formula  space group  method  α at 589 nm (direct transitions only) [per μm]
Cs3In(OH)6  R-3  ML-r²SCAN shifted to the HSE06 gap  0.0
sodium scandium diphosphate  C2  ML-r²SCAN shifted to the HSE06 gap  0.0
Sr3ThSe7  Imm2  ML-r²SCAN+rVV10 shifted to the HSE06 gap  0.2
CsAgBiBr6  C2  ML-r²SCAN+rVV10 shifted to the HSE06 gap  6.2
Ca2CeZrN4  P-1  ML-r²SCAN shifted to the HSE06 gap  2.4
PbGaO3Cl  R32  ML-r²SCAN+rVV10 shifted to the HSE06 gap  0.0
Mg9ZrSe5S7  P21  ML-r²SCAN+rVV10 shifted to the HSE06 gap  0.0
CaPuO4  Pnc2  ML-r²SCAN shifted to the HSE06 gap  0.0
C13K11IO5  P-1  ML-r²SCAN+rVV10 shifted to the HSE06 gap  0.0
CsTlF2  P-6m2  ML-r²SCAN shifted to the HSE06 gap  0.0
B7H13O8P  P1  ML-r²SCAN+rVV10 shifted to the HSE06 gap  0.0
RbYbO2  R-3m  ML-r²SCAN shifted to the HSE06 gap  0.0
Li8VSe6  P-1  ML-r²SCAN+U shifted to the HSE06 gap  4.6
LaAgTe2  P43212  ML-r²SCAN shifted to the HSE06 gap  1.6
BaSrGaCu2F11  P-1  ML-r²SCAN shifted to the HSE06 gap  0.0
RaSr2Si3S3O6  P1  ML-r²SCAN shifted to the HSE06 gap  0.0
CsTiTl3V2Cl12  P21  ML-r²SCAN+U+rVV10 shifted to the HSE06 gap  0.0
RaCa(SO4)2  P-3m1  ML-r²SCAN shifted to the HSE06 gap  0.0
CrN6H18Br7  C2/m  ML-r²SCAN+U+rVV10 shifted to the HSE06 gap  0.0
Rb2TiBr5H  I4mm  ML-r²SCAN+rVV10 shifted to the HSE06 gap  0.0
CsMgRhH6  F-43m  ML-r²SCAN shifted to the HSE06 gap  0.0
Sn2Se2SO9  Pnma  ML-r²SCAN+rVV10 shifted to the HSE06 gap  0.0
Sr4RuVO8  Cmmm  ML-r²SCAN shifted to the HSE06 gap  0.2
Na2RuCl2F4  C2/m  ML-r²SCAN shifted to the HSE06 gap  0.0
CaGaRhWO7  P-4  ML-r²SCAN+U shifted to the HSE06 gap  0.0
Y4ZrNi3Te2O15  Cm  ML-r²SCAN+U shifted to the HSE06 gap  0.0
CsHg2H5  P21/m  ML-r²SCAN+rVV10 shifted to the HSE06 gap  0.0
SrLu5Cl17  P1  ML-r²SCAN shifted to the HSE06 gap  0.0
Ga8Se8Br3Cl  P21  ML-r²SCAN+rVV10 shifted to the HSE06 gap  0.0
C15H16O2Se  P-1  ML-r²SCAN+rVV10 shifted to the HSE06 gap  0.0
Li8Hf3SiF24  P1  ML-r²SCAN shifted to the HSE06 gap  0.0
LuBiS3  R3m  ML-r²SCAN shifted to the HSE06 gap + spin-orbit coupling  6.1